Estimated by a model fitted to DFT

Calculations on Sr on Zr's site next to Zn on Zr's site in monoclinic ZrO2 (space group P21/c) with ML-estimated DFT-HSE06 yield an association energy (positive means attraction) for n-type limit, EF = Ec of -0.39 eV.
With ML-DFT-r2SCAN, we obtain for Ga migration by the interstitial mechanism in ZrSiO4 (space group I41/amd) (zircon-type, charge +3) a migration barrier of 0.31 eV.
With surrogate DFT-HSE06, we obtain for the titanium-titanium pair (Ti_{W}–Ti_{W}) in tungstenite (tungsten disulfide) (space group No. 194) an association energy (positive means attraction) for Ti_{W}′ + Ti_{W}^× → (Ti_{W}–Ti_{W})′ of 0.24 eV.
With ML-predicted DFT-HSE06, we obtain for the potassium-lutetium pair (K_{i}–Lu_{Si}) in zinc blende SiGe (space group No. 216) (atomically ordered alloy) an association energy (positive means attraction) for EF = Ev + Eg/2 of 0.55 eV.
Calculations on S on O's site next to interstitial Cr in monoclinic HfO2 (space group P21/c) with ML-predicted DFT-HSE06 (remark: shallow levels aren't counted) yield a (8+/7+) CTL above the VBM of 0.45 eV.
Calculations on the sulfur-silver pair (S_{Ge}–Ag_{Ge}) in germanium with surrogate DFT-HSE06 yield an association energy (positive means attraction) for n-type limit, EF = Ec of 1.47 eV.
Calculations on the tellurium-silicon pair (Te_{O}–Si_{Ti}) in anatase (titanium dioxide) with ML-estimated DFT-HSE06 yield an association energy (positive means attraction) for Si_{Ti}^× + Te_{O}^× → (Si_{Ti}–Te_{O})^× of 0.6 eV.
With ML-DFT-HSE06, we obtain for the nitrogen-chlorine pair (N_{C}–Cl_{C}) in 3C-silicon carbide (space group No. 216) (remark: shallow levels aren't counted) a (2+/+) CTL above the VBM of 1.95 eV.
Calculations on Cl on O's site next to Sn on Sc's site in cubic Sc2O3 (space group Ia-3) with estimated DFT-HSE06 yield an association energy (positive means attraction) for neutral defects of 2.11 eV.
With ML-estimated DFT-HSE06, we obtain for the vacancy-beryllium pair (V_{O}–Be_{Si}) in low quartz (silica) an association energy (positive means attraction) for Be_{Si}′ + V_{O}^× → (Be_{Si}–V_{O})′ of 2.86 eV.
With estimated DFT-HSE06, we obtain for the vacancy-yttrium pair (V_{Si}–Y_{Hf}) in zircon-type hafnium silicate (remark: shallow levels aren't counted) a (+/0) CTL above the VBM of 0.48 eV.
With surrogate DFT-HSE06, we obtain for the vacancy-arsenic pair (V_{O}–As_{Sn}) in rutile tin dioxide (space group No. 136) an association energy (positive means attraction) for As_{Sn}^• + V_{O}^•• → (As_{Sn}–V_{O})^••• of -0.38 eV.
With ML-predicted DFT-HSE06, we obtain for the silicon-silicon pair (Si_{Cd}–Si_{Cd}) in cadmium telluride an association energy (positive means attraction) for Si_{Cd}^•• + Si_{Cd}^•• → (Si_{Cd}–Si_{Cd})^•••• of -0.92 eV.
Calculations on the phosphorus-boron pair (P_{Al}–B_{Al}) in aluminum nitride with ML-predicted DFT-HSE06 yield an association energy (positive means attraction) for neutral defects of 0.72 eV.
Calculations on vacancy-assisted diffusion of substitutional phosphorus on nitrogen sites in gallium nitride (q=+3) with ML-DFT-r2SCAN yield a migration barrier of 3.23 eV.
With estimated DFT-HSE06, we obtain for Mg on Zn's site next to interstitial Mn in wurtzite ZnO (space group P63mc) (remark: shallow levels aren't counted) a (3+/2+) CTL above the VBM of 0.57 eV.